SrSm2Al2O7 (I4/mmm), Sm vacancy by ML-DFT-HSE06 (remark: further charges may be stable; 4f levels left out) → acceptor ionization energy (0/-) 0.75 eV
BaGa2Si2O8 (C2/c), K on Ba's site by ML-DFT-HSE06 (remark: further charges may be stable) → acceptor ionization energy (0/-) 0.67 eV
SrRbF₃ (Pnma), V_F by ML-r2SCAN with HSE06 band edges (remark: further charges may be stable) → acceptor ionization energy (0/-) 8.07 eV
Zn₃BeS₄ (I-42m), Li_Be by ML-r2SCAN with HSE06 band edges (remark: further charges may be stable) → acceptor ionization energy (0/-) 0.33 eV
ZnCu₂GeTe₃S (Cm), V_Zn by ML-r2SCAN+rVV10 with HSE06 band edges (remark: further charges may be stable) → acceptor ionization energy (0/-) 0.02 eV
Mg3Se2S (Cc), N on S's site by ML-DFT-HSE06 (remark: further charges may be stable) → acceptor ionization energy (0/-) 0.93 eV
Sc₂MgSe₄ (R-3m), Mg_Sc by ML-DD-RSH-CAM (remark: further charges may be stable) → acceptor ionization energy (0/-) 0.15 eV
Ba2Ti4O9F2 (C2/m), Al on Ti's site by ML-DFT-HSE06 (remark: further charges may be stable) → acceptor ionization energy (0/-) 1.02 eV
Cu2MgSiSe3S (Cm), Be on Mg's site by ML-DD-RSH-CAM (remark: further charges may be stable) → acceptor ionization energy (0/-) 2.68 eV
GeO₂ (P4₂/mnm), Sr_Ge by ML-PBE0 (remark: further charges may be stable) → acceptor ionization energy (0/-) 1.09 eV
Ir₂S₃ (Pbcn), P_S by ML-r2SCAN with HSE06 band edges (remark: further charges may be stable) → acceptor ionization energy (0/-) 0.01 eV
ordered Ge₀.₅Si₀.₅O₂ (P3₁21), As_Si by ML-DFT-HSE06 (remark: further charges may be stable) → acceptor ionization energy (0/-) 4.51 eV
Cu2MgSnS4 (P-42m), N on S's site by ML-DFT-HSE06 (remark: further charges may be stable) → acceptor ionization energy (0/-) 0.55 eV
MgF₂ (P4₂/mnm), O_F by ML-DD-RSH-CAM (remark: further charges may be stable) → acceptor ionization energy (0/-) 8.17 eV
MgSrSbF (P4/nmm), O_F by ML-r2SCAN with HSE06 band edges (remark: further charges may be stable) → acceptor ionization energy (0/-) 0.03 eV
Lu2Sc7Nb7ZnO32 (I41/amd), W on Nb's site by ML-DFT-HSE06 (remark: further charges may be stable) → acceptor ionization energy (0/-) 4.34 eV